Co(101̄0)–single-layer PtS₂ interface | ML-r2SCAN+rVV10 | unrelaxed W_sep 2.06 J/m2
C (P63/mmc), dilute Cr solute | ML-r2SCAN+rVV10 | enthalpy of dissolution of the solute from its elemental form 5.00 eV